A fitted model's guesses (not calculations).

Formula; Space group; Functional; Remark; Result
PbScAlS4; C2/m, monoclinic; ML-r²SCAN+rVV10; -; formation energy from the elements -1.42 eV per atom
melt-quenched amorphous Se49As42Si9; -; ML-r²SCAN+D3; a learned potential made the glass; estimated band gap Eg excluding band-tail states 1.76 eV